Machine-learning estimates, not calculations

| Formula | Theory | Remark | Work of separation W_sep [J/m²] |
|---|---|---|---|
| Pm-3m SrHg(111) on P-3m1 SrMg2Sb2(0001) | ML-estimated r²SCAN+rVV10 | this method failed a lab check: work of separation | 0.9 |
| film of tetragonal PbF₄(001) on NaCl-type LiI(100) | ML-estimated r²SCAN+rVV10 | - | 0.8 |
| film of cubic RhSi(100) on cubic BeS(100) | ML-estimated r²SCAN+rVV10 | this method failed a lab check: work of separation | 1.5 |
| film of monoclinic Co₂Al₉(101) on L12 TmIn₃(111) | ML-estimated r²SCAN+rVV10 | - | 2.3 |
| Ba(110) coating on delafossite-structured PtCoO₂(11−20) | ML-estimated r²SCAN+rVV10 | this method has passed no lab check, and failed one on pairs that react | 2.5 |
| film of cubic Co₃O₄(110) on tetragonal BAsO₄(100) | ML-estimated r²SCAN+rVV10 | - | 1 |
| Ru(0001) coating on B-terminated aluminium diboride-structured TaB₂(0001) | ML-estimated r²SCAN+rVV10 | this method has passed no lab check, and failed one on pairs that react | 4.6 |
| film of cubic SrHg(111) on cubic Laves phase MgCu₂(110) | ML-estimated r²SCAN+rVV10 | - | 1.9 |
| film of trigonal PtS₂(0001) on rhombohedral GeTe(11-20) | ML-estimated r²SCAN+rVV10 | - | 0.3 |
| film of hexagonal NiSb(10-10) on CsCl-type TiTc(110) | ML-estimated r²SCAN+rVV10 | - | 2.6 |
| film of FeSi-type PdGa(100) on orthorhombic ScAlN₂(010) [wurtzite (10-10)] | ML-estimated r²SCAN+rVV10 | this method failed a lab check: work of separation | 2.3 |
| film of cubic ScPt₃(100) on orthorhombic YSi(001) | ML-estimated r²SCAN+rVV10 | - | 3.6 |
| Fm-3m ErSb(100) on P63/mcm Ta5N6(0001) | ML-estimated r²SCAN+rVV10 | - | 2 |
| film of monoclinic Pt₃Si(10-1) on orthorhombic CaAg(001) | ML-estimated r²SCAN+rVV10 | - | 2.7 |
| film of hexagonal Tc(0001) on tetragonal CdAs₂(100) | ML-estimated r²SCAN+rVV10 | this method failed a lab check: work of separation | 2.3 |
| film of tetragonal Zr₃Te(110) on cubic SrTl(110) | ML-estimated r²SCAN+rVV10 | - | 2.1 |